- AlSI7(012) surface [No. 7]: ML-r²SCAN surface energy 0.0 J/m^2
- Am2ZnPbO6(010) surface [No. 14]: ML-r²SCAN surface energy 0.9 J/m^2